Estimates, from a fitted model

# ML-estimated coefficient of linear thermal expansion [ppm/K]; ML-estimated Debye temperature [kelvins]; ML-estimated formation enthalpy [eV/atom]; ML-estimated highest phonon frequency [cm-1]; ML-estimated melting point [kelvin]
NaGdMn3W2O14 | 9, 437, -2.33, 891, 1516
ScSi3 | 13, 589, -0.39, 413, 1342
BaV2Rh2O8 | 9, 349, -2.10, 840, 1610
Y4Zr3Si4Ge3O26 | 3.7, 566, -3.27, 1001, 1947
NaRh(GeS3)2 | 13, 258, -0.66, 445, 1083
In2NiO4 | 9, 409, -1.71, 657, 2030
Sn0.86Sb0.14O2 | 4.7, 526, -1.92, 809, 1858
Pr7N12 | 12, 356, -1.17, 1014, 1695
FeBiTeO6 | 6.0, 393, -1.40, 711, 1349
LaGe13 [Fm-3c] | 13, 296, -0.10, 264, 889
Fe3Re4Bi3O23 | 9, 278, -1.59, 965, 1102
BaGa2GeO6 | 7.9, 428, -2.43, 863, 1717
SrY(MoO4)2 | 10, 359, -2.76, 903, 1651
Gd2Ti6Be3O18 | 7.2, 587, -3.35, 943, 1822
Nb2Co0.7Ni0.3C | 7.8, 432, -0.44, 599, 1962
K2VScB4O11 | 13, 458, -2.75, 1405, 1272
ZrCd2Te2S2 | 11, 188, -0.93, 331, 1251
Ti0.95La0.05 [P63/mmc] | 9, 346, -0.02, 263, 1674
Au0.2Fe0.8 | 12, 309, 0.08, 272, 1493
CHf2N | 6.7, 529, -1.60, 596, 3833
K3Cr3Ag4Se8 | 19, 183, -0.72, 270, 1045
Er5Sb4 | 12, 218, -1.12, 184, 2203
Ba2MoO5 | 14, 313, -2.80, 870, 1698
Fe0.8Ni0.2Co7 | 11, 436, -0.03, 288, 1645
Sr0.25SiNi1.75O4 | 10, 634, -2.23, 944, 1911
Sr(CoO2)2 | 9, 418, -1.88, 691, 1757
Li0.9Na2.1VO4 | 21, 449, -2.37, 891, 1142
CaTiCl6 | 22, 210, -2.10, 377, 670
TbFeOSe2 | 13, 233, -1.77, 456, 1399
Na0.99Fe0.2Ni0.8O2 | 13, 479, -1.52, 586, 1325
Y2Se3 | 10, 246, -2.14, 224, 1883
YSi3 | 13, 468, -0.43, 402, 1356